Estimates, from a fitted model

# ML-estimated volume per atom [Å³]; ML-estimated highest phonon frequency [wavenumbers]; ML-estimated thermal conductivity k [W m⁻¹ K⁻¹]; ML-estimated Debye characteristic temperature [K]
BaGd2Se4 is 28.6 200 1.2 210
Sm2GaGe2 is 22.1 240 10 280
Pm3Kr2 is 31.7 160 9 150
LuFe4 is 14.49 300 18 340
NaZnTi2Cl11 is 25.7 420 0.74 200
Ba3Ta2O is 32.3 290 1.3 150
Mn2FeC10IO10 is 17.23 2000 3.5 300
HoSnIr is 20.6 210 11 240
CsCdVO4 is 17.85 880 1.5 250
Ge5Na4O12 (space group #143) is 12.92 920 4.2 420
CsBa2Ni1.6Cu0.4F9 (space group R-3m) is 16.16 580 1.3 260
Mn2In2H2OF10 is 12.46 1300 1.7 320
RbTl2MoF6 is 18.95 470 0.9 190
HgGeSe3 is 26.2 310 0.73 170
Cs2KMnSr6N6 is 24.2 630 1.2 210
BaLuCuSe3 (space group #63) is 25.0 190 1.2 220
Cu3H9C18Se3Br9O16 (space group R-3) is 16.03 3000 1.6 190
NaAgIn2 is 22.8 190 32 200
KH6C2Se2NO4 is 12.50 3200 0.9 240
BaSi0.98Ge0.02O3 is 16.04 1100 2.0 370
TaBr4F is 29.4 520 0.74 120
Sr2TmAg5S6 is 21.9 310 0.54 230
H4AuC2O2N3 is 11.27 3500 1.7 210
Na3CO3F is 12.07 1600 2.1 430
SrRe2H2O9 is 13.79 1800 1.5 250
BaCa2Bi2 is 39.2 170 2.2 180
NaH3C3BrN3O3 is 12.65 3400 1.5 280
Ga6H12PtS3I2 (space group #19) is 17.36 2100 1.8 180
Na4InPO6 is 12.43 970 1.9 440
Mn9Pr2Si8H8O32 is 10.96 1800 2.1 510
Rb2NaFe3F12 is 14.90 590 2.1 340
PrLa2BrO4 is 18.59 540 2.3 300